Machine-learning estimates for materials that may not exist (not first-principles results):

With ML-r²SCAN, we obtain for the (001) surface of AgMg2GaSe4 [I-42m] (from the bulk band edges) an ionization potential (IP) of 7.05 eV. With ML-HSE, we obtain for the (11-1) surface of RbBaPSe4 [C2] (from the bulk band edges) an ionization potential (IP) of 5.09 eV. With ML-r2SCAN+U, we obtain for SbInO4 (001) [C2/m] (from the bulk band edges) an ionization potential (IP) of 7.68 eV. With ML-r2SCAN+rVV10, we obtain for RbCaBr3 (100) [Pnma] (from the bulk band edges) an ionization potential (IP) of 7.54 eV. Calculations on the (010) surface of Ba3SbP [Pnma] (from the bulk band edges) with ML-r2SCAN+rVV10 yield an ionization potential (IP) of 2.98 eV. With ML-HSE, we obtain for GaBBr3Cl3 (001) [Pnma] (from the bulk band edges) an ionization potential (IP) of 7.94 eV. Calculations on La2PtS2 (112) [I4/mmm] (from the bulk band edges) with ML-r²SCAN yield an ionization potential (IP) of 3.97 eV. Calculations on CoC4O4·4H2O (31-1) [C2/c] (from the bulk band edges) with ML-r2SCAN+U yield an ionization potential (IP) of 5.88 eV. Calculations on the (2-41) surface of Ba4In8Ag3As3Se11 [P-1] (from the bulk band edges) with ML-r2SCAN+rVV10 yield an ionization potential (IP) of 4.64 eV. Calculations on RbCaAsO4 (011) [Pnma] (from the bulk band edges) with ML-HSE yield an ionization potential (IP) of 6.10 eV. With ML-HSE, we obtain for MnSc3O6 (2-1-13) [R-3] (from the bulk band edges) an ionization potential (IP) of 5.72 eV. Calculations on the (100) surface of K2ReO3Cl3 [Pnma] (from the bulk band edges) with ML-r2SCAN+rVV10 yield an ionization potential (IP) of 6.70 eV. With ML-HSE, we obtain for Ca3TiS5 (101) [I4/mcm] (from the bulk band edges) an ionization potential (IP) of 5.92 eV. Calculations on Ca3SO6 (001) [P21/c] (from the bulk band edges) with ML-r²SCAN yield an ionization potential (IP) of 5.10 eV. Calculations on Co3(AsO4)2 (100) [P-1] (from the bulk band edges) with ML-HSE yield an ionization potential (IP) of 7.80 eV. Calculations on the (101) surface of CdHfN2 [I41/amd] (from the bulk band edges) with ML-HSE yield an ionization potential (IP) of 4.48 eV. With ML-r²SCAN, we obtain for Ga2HfO5 (100) [Cmc21] (from the bulk band edges) an ionization potential (IP) of 7.24 eV. With ML-HSE, we obtain for AgScSeS (11-20) [R3m] (from the bulk band edges) an ionization potential (IP) of 5.74 eV. With ML-HSE, we obtain for NaLu(SO4)2 (101) [P21/m] (from the bulk band edges) an ionization potential (IP) of 9.07 eV. Calculations on SrNiCo2O6 (010) [Cmcm] (from the bulk band edges) with ML-HSE yield an ionization potential (IP) of 3.68 eV. Calculations on Ca4GeO6 (10-17) [R-3c] (from the bulk band edges) with ML-HSE yield an ionization potential (IP) of 5.13 eV. Calculations on AlMg3TaS8 (01-12) [R3m] (from the bulk band edges) with ML-r²SCAN yield an ionization potential (IP) of 6.02 eV. With ML-r²SCAN, we obtain for NH4BAsO4F (210) [P213] (from the bulk band edges) an ionization potential (IP) of 7.81 eV. With ML-r²SCAN, we obtain for Li2SrGeS4 (100) [I-42m] (from the bulk band edges) an ionization potential (IP) of 6.70 eV. Calculations on LiMoOF4 (001) [P4/n] (from the bulk band edges) with ML-HSE yield an ionization potential (IP) of 8.00 eV. With ML-HSE, we obtain for the (11-1) surface of LiAsO3 [C2/c] (from the bulk band edges) an ionization potential (IP) of 9.34 eV. Calculations on the (111) surface of LiScRhBi [F-43m] (from the bulk band edges) with ML-r²SCAN yield an ionization potential (IP) of 3.07 eV. Calculations on Ba2RuO4 (001) [I4/mmm] (from the bulk band edges) with ML-r²SCAN yield an ionization potential (IP) of 2.14 eV. Calculations on Na3NbO4 (100) [I-43m] (from the bulk band edges) with ML-r²SCAN yield an ionization potential (IP) of 5.59 eV. With ML-HSE, we obtain for Sc2V3O8 (110) [Cmc21] (from the bulk band edges) an ionization potential (IP) of 5.21 eV. Calculations on TiTaO4 (110) [I41md] (from the bulk band edges) with ML-HSE yield an ionization potential (IP) of 6.24 eV. Calculations on the (2-1-11) surface of LaSnSbO6 [P312] (from the bulk band edges) with ML-r²SCAN yield an ionization potential (IP) of 7.53 eV.